Ba2NbMoO6 [P21/c]; ML-r2SCAN+U; largest local spin moment inside an integration sphere 1.62 μ_B
Sr2FePd6Se9 (strontium iron palladium selenide) [I-43m, No. 217]; ML-r2SCAN; largest local spin moment inside an integration sphere 3.41 μ_B
AlVCoIr2W8 [P63mc, No. 186]; ML-r2SCAN; largest local spin moment inside an integration sphere 1.21 μ_B
CrFeRuMn [Imm2]; ML-r2SCAN; largest local spin moment inside an integration sphere 3.35 μ_B
NbCrMnGa [F-43m]; ML-r2SCAN; largest local spin moment inside an integration sphere 2.61 μ_B
SrMgMoPtF12 [P312]; ML-r2SCAN+U; largest local spin moment inside an integration sphere 1.19 μ_B
In2Co7BAs7N7 [I4/mmm, No. 139]; ML-r2SCAN; largest local spin moment inside an integration sphere 0.69 μ_B
Fe3Sb2O4Cl4 [Cmce, No. 64]; ML-r2SCAN+U+rVV10; largest local spin moment inside an integration sphere 3.40 μ_B
Os2NiCl8 [Cmcm]; ML-r2SCAN+rVV10; largest local spin moment inside an integration sphere 1.50 μ_B
Cr-Sc compound CrSc5 [Cmmm, No. 65]; ML-r2SCAN; largest local spin moment inside an integration sphere 3.49 μ_B
LiNbO3-type MnSnO3; ML-r2SCAN+U; largest local spin moment inside an integration sphere 4.19 μ_B
Nb4MoAl [C2/m]; ML-r2SCAN; largest local spin moment inside an integration sphere 0.29 μ_B
MgZnV2O6 (magnesium zinc vanadium oxide) [Cm, No. 8]; ML-r2SCAN+U; largest local spin moment inside an integration sphere 0.76 μ_B
Sc3Os2In3 [P-62m]; ML-r2SCAN; largest local spin moment inside an integration sphere 0.28 μ_B
Ta3Zn2Co3Ni3Rh [Pm]; ML-r2SCAN; largest local spin moment inside an integration sphere 1.29 μ_B
BaInMo3O7F10 [P-1, No. 2]; ML-r2SCAN; largest local spin moment inside an integration sphere 0.46 μ_B